Calculated results with some random noise added

Formula & Case & Method & Binding energy for E_F at the CBM (energy cost of separating the pair) [eV] \\
\hline
monoclinic HfO2 & pair made of a substitutional Sc impurity at the Hf site and a substitutional Zr impurity at the Hf site & approximate hybrid DFT (HSE06) & -0.29 \\